{"compound": "orthorhombic FeSn₂SbO₈", "space_group": "Immm, no. 71", "method": "ML-r2SCAN+U shifted to the HSE06 gap", "Abbe value": 26.5}
{"compound": "SrSi(VO4)2", "space_group": "C2/m", "method": "ML-r2SCAN shifted to the HSE06 gap", "Abbe value": 27.5}